1. crystalline MoZrC2 on top of a-Al2O3, with 4.5 interfacial O atoms per nm²: ML-r²SCAN (remark: a learned potential made the glass; this method failed a lab check) effective work function (EWF) 4.10 eV
2. Pr2Sc2C3 (space group P21/c): ML-r2SCAN, quasi-harmonic to first order direction-averaged linear expansion coefficient αL(300 K) computed with the r2SCAN functional 7.5 ×10⁻⁶ K⁻¹
3. bcc Cr(111)/trigonal Er2O2Se(0001) interface: ML-r2SCAN+rVV10 with HSE06 band edges (remark: this method failed a lab check; 4f levels left out) n-type Schottky barrier height 1.00 eV
4. B0.53Ba0.35Al0.12O1.32 glass: ML-r2SCAN+rVV10 (remark: a learned potential made the glass) elastic modulus 44.8 GPa
5. zinc oxide (space group F-43m), carbon on the oxygen site: ML-r2SCAN with HSE06 band edges (remark: further charges may be stable) trap level Et − Ev (−1/0) 2.26 eV
6. GaAs1−xPx (x = 0.5625)/GaAs1−xPx (x = 0.375), (001) orientation, at the in-plane lattice constant of GaAs: ML-HSE06 with spin–orbit coupling (remark: this method failed a lab check) barrier height for holes going from GaAs0.4375P0.5625 to GaAs0.625P0.375 -0.05 eV
7. Cd2SnGeP4 (space group I-4), Al on Sn's site: ML-r2SCAN with HSE06 band edges (remark: further charges may be stable) trap level Et − Ev (0/+1) 0.01 eV
8. CsRb3Zn2O4 (space group Immm): ML-r²SCAN effective mass of electrons 0.40 m₀
9. Sr3ZnNiO6 (space group R-3c): ML-r²SCAN (remark: without LO-TO splitting) highest optical phonon frequency at Γ 605 cm^-1
10. In0.25Ga0.75As0.0625Sb0.9375/In0.4375Al0.5625Sb on Al0.1875Ga0.8125Sb(001): ML-HSE06 with spin–orbit coupling (remark: this method failed a lab check) barrier height for holes going from In0.25Ga0.75As0.0625Sb0.9375 to In0.4375Al0.5625Sb 0.15 eV
11. SrZrxTi1−xO3 (x = 0.5)/LaScO3, (001) orientation, at the in-plane lattice constant of BiInO3: an ML model of a dielectric-dependent hybrid with spin–orbit coupling (remark: this method failed a lab check) barrier height for electrons going from SrZr0.5Ti0.5O3 to LaScO3 1.66 eV
12. Rb3LuP2 (space group Ima2): ML-r2SCAN+rVV10 (remark: without LO-TO splitting) highest optical phonon frequency at Γ 303 cm^-1
13. P63/mcm Nb5N6(0001) on P-3m1 TiSe2(0001): ML-r2SCAN+rVV10 with HSE06 band edges (remark: this method failed a lab check) n-type Schottky barrier height 0.12 eV
14. Ge0.06Si0.16Te0.78 glass: ML-r2SCAN+D3 (remark: a learned potential made the glass) predicted band gap Eg excluding band-tail states 1.08 eV
15. P63/mmc Nb4AlC3(0001) on P-4m2 InGaAs2(100) [zincblende (110)]: ML-r2SCAN+rVV10 (remark: this method failed a lab check) W_sep 2.75 J/m²
16. AgCu2HfO6 (space group C2/c), silver–copper anti-site defect pair, charge: 0: ML-r²SCAN close anti-site pair energy 0.42 eV